Approximate values from a learned model for known or invented materials (not calculations):

Formula, Symmetry, System, Method, Remark, Result
BGa₂LaRu₂, "P4/mmm, no. 123", "Ga_B–B_Ga double antisite, charge: 0", ML-r2SCAN, -, swap energy ΔE_swap for two nearby atoms 2.49 eV
GeO₆SnTi, "P4₂nm, no. 102", -, ML-HSE06, -, formation energy from the elements -2.15 eV atom⁻¹
AsO₄Yb, "I4₁/amd, no. 141", -, ML-HSE06, -, ε_∞ 3.27
Ge₂SrTeY₂, "Pmmn, no. 59", "diffusion of interstitial tellurium, path: the easiest", ML-r2SCAN on a learned potential's paths, -, diffusion barrier 0.55 eV
CaNbRh, P4/nmm, -, ML-r2SCAN+rVV10, -, formation energy from the elements -0.32 eV atom⁻¹
single-layer BiOCl/Ti(101̄0), -, -, ML-r2SCAN+rVV10, -, work per unit area to rigidly separate the interface 4.87 J m⁻²
ZrGeTe₄(010) on top of AlInN₂(100) [wurtzite (11-20)], -, -, ML-r2SCAN+rVV10, this method failed a lab check, work of separation 0.51 J m⁻²
amorphous Mg47Al43Si10 oxide, -, -, ML-r2SCAN, a learned potential made the glass, DC dielectric constant 8.7
Cr2Pd9Pt, P4/mmm, -, ML-r2SCAN, -, formation energy from the elements -0.11 eV atom⁻¹
beryllium in copper at 650 K, -, -, ML-r2SCAN, -, ΔG_seg at grain boundaries -0.40 eV
ZrO₂–Bi₃Tl interface, -, -, ML-r2SCAN, a learned potential made the glass; this method failed a lab check, WF_eff 4.19 eV
single-layer PdSe₂/Cu(100), -, -, ML-r2SCAN+rVV10, -, work per unit area to rigidly separate the interface 2.01 J m⁻²
LaO₁₂RbTi₅, "P6̄m2, no. 187", -, ML-r2SCAN, -, effective mass of electrons 3.4 m₀
Bi₂CdGe, "I4̄2d, no. 122", (105) surface plane, ML-r2SCAN+rVV10, -, surface energy 0.45 J m⁻²
FeGa₂Sc₆, "P6̄2m, no. 189", (101̄0) surface plane, ML-r2SCAN, -, work function φ 3.40 eV
ordered Nb₁.₅Ta₁.₅B₂, "Amm2, no. 38", -, ML-r2SCAN, -, formation energy from the elements -0.74 eV atom⁻¹